* titanium silver selenide TiAgSe (Pnma): ML-r2SCAN meta-GGA reflectance (λ = 450 nm) 39.3 %
* zirconium chromium nickel boride Zr₂₁CrNi₈B₃₁ (Cm): ML-r2SCAN meta-GGA reflectance (λ = 450 nm) 46.2 %
* Hf-Ni-Fe compound Hf₆NiFe₂ (P-62m): ML-r2SCAN meta-GGA reflectance (λ = 450 nm) 52.3 %
* ZrMn6Ge6 (P6/mmm): ML-r2SCAN meta-GGA reflectance (λ = 450 nm) 48.6 %
* Pd₃₆Al₂La₄Sr₃Ba₉ (R3m): ML-r2SCAN meta-GGA reflectance (λ = 450 nm) 48.1 %
* Rh₂MoIn₆Mg₂Hf (C2/m): ML-r2SCAN meta-GGA reflectance (λ = 450 nm) 53.5 %
* scandium tantalum carbide Sc₃Ta₂₁C₂₀ (P-42m): ML-r2SCAN meta-GGA reflectance (λ = 450 nm) 44.5 %
* YMnRh (Imma): ML-r2SCAN meta-GGA reflectance (λ = 450 nm) 51.6 %